crystal	symmetry	case	theory	remark	result
Ge1 Pb1 S6 Sb4 Se6	P2₁/c, monoclinic	-	ML-r2SCAN+rVV10 and r2SCAN	-	polaron mass for electrons 0.69 m_e
Nd3MgZn2Sb3O3	P-1	-	ML-r2SCAN shifted to the HSE06 gap	4f levels left out	estimated onset energy in excess of the band gap Eg 0.905 eV
B8 C1 Ti5	R3̄m, rhombohedral	-	ML-DFT (r2SCAN)	-	average volume per atom 8.83 Å^3/atom
arsenic dioxide (AsO₂)	C2/c, monoclinic	-	ML-r2SCAN shifted to the HSE06 gap	-	optical birefringence at 589 nm 0.123
Ga1 Ge1 P1	P3̄m1, trigonal	-	ML-r2SCAN+rVV10	-	modulus of elasticity 133 GPa
Au3 Ga2 Rh8	C2/m, monoclinic	-	ML-DFT (r2SCAN)	-	reflectance at 650 nm 72.3 %
TlInGeSe3	P21/m	-	ML-r2SCAN+rVV10 shifted to the HSE06 gap	-	estimated onset energy in excess of the band gap Eg 0.276 eV
ordered Fr₂Cs₁.₅K₁.₅Cl₅	C2/m, monoclinic	-	ML-r2SCAN+rVV10 shifted to the HSE06 gap	-	refractive index n (λ → ∞) 1.581
Ba2 O5 W1	Pnma, orthorhombic	-	ML-HSE06+D3	-	estimated direct gap Eg^dir 4.40 eV
Cs3 O2 Se2 V1	P2₁/c, monoclinic	-	ML-DFT (r2SCAN)	-	elastic stiffness C13 12 GPa
ordered Hf₁.₅Ti₁.₅N	Amm2, orthorhombic	-	ML-DFT (r2SCAN)	-	elastic stiffness C11 307 GPa
Bi1 O3 Y1	Pnma, orthorhombic	Te-on-Bi substitution (Te(Bi)), optimal growth conditions for forming the defect	ML-r2SCAN with HSE06 band edges	further charges may be stable	energy of formation for net charge 0 with the electron chemical potential at the VBM 1.84 eV
Al6 Co1 Li1	I4₁/amd, tetragonal	-	ML-DFT (r2SCAN)	-	imaginary dielectric function ε2 (interband only) at 1.5 eV 40.9
Cu7 Sc3	C2/m, monoclinic	-	ML-DFT (r2SCAN)	-	(ρλ)_max (worst transport axis) 18.4 ×10⁻¹⁶ Ω m²
Ca12 Pd1 Rh1 Zn2	P3̄m1, trigonal	-	ML-DFT (r2SCAN)	-	universal anisotropic index 0.51
Ba3 Ge2 Si2	C2/m, monoclinic	-	ML-DFT (r2SCAN)	-	Fermi-level density of states 0.343 per eV per atom
BiTaO4	P2/c	-	ML-r2SCAN shifted to the HSE06 gap	-	Abbe's number 23.0
Fe2 H3 O7 Ta1	C2/m, monoclinic	-	ML-DFT (r2SCAN)	-	energy separation between the two lowest conduction bands 0.05 eV
Se3H2O4	P41212	-	ML-r2SCAN+rVV10	-	density-of-states mass of conduction electrons 5.4 m_e
Ba1 Nb5 P2	Immm, orthorhombic	-	ML-DFT (r2SCAN)	-	imaginary dielectric function ε2 (interband only) at 0.5 eV 55
PtS₂(0001) on AlInP₂(100) [zincblende (110)], fit 3	-	-	ML-r2SCAN+rVV10	-	d_min (film–substrate) 2.65 angstrom
Fe3 O6 W1	Cc, monoclinic	-	ML-r2SCAN+U shifted to the HSE06 gap	-	optical birefringence at 589 nm 0.222
YMg3Pd4GeSb3	P-43m	-	ML-DFT (r2SCAN)	-	average volume per atom 20.2 Å^3/atom
Pd3 S4 Th1	P4/mmm, tetragonal	-	ML-DFT (r2SCAN)	-	λ × ρ0 31.2 ×10⁻¹⁶ Ω m²
Cu3 Gd3 O12 Sc2 Y1	C2/c, monoclinic	-	ML-r2SCAN+U	-	average volume per atom 12.3 Å^3/atom
H15 N5 O1 Zn18	P1̄, triclinic	-	ML-r2SCAN with spin–orbit coupling	-	spin-splitting strength α in the conduction band 0.0000 eV Å
Au2 Ce14 Mg15 Ru1	P31m, trigonal	-	ML-DFT (r2SCAN)	-	root mean square (RMS) electron velocity on the Fermi surface 1.23 ×10⁵ m/s
(110) Ba1 Pb1 Sr1 surface	Pnma, orthorhombic	from the bulk band edges	ML-hybrid DFT (HSE06)	-	CBM depth below vacuum 2.04 eV
(101̄2) O6 Pt1 Sb1 Tl1 surface	P3̄1c, trigonal	-	ML-r2SCAN+U	-	occupied surface-state energy relative to the VBM 0.372 eV
CaAgP(101̄0) on ScAuSn(110)	-	-	ML-r2SCAN+rVV10	-	d_min (film–substrate) 2.54 angstrom
Ce1 K1 Li1 O3	P1, triclinic	-	ML-r2SCAN with spin–orbit coupling	-	spin-splitting strength α in the conduction band 0.0805 eV Å
Sr2MgPAs	Cmc21	-	ML-r2SCAN+rVV10 shifted to the HSE06 gap	-	optical birefringence at 589 nm 0.079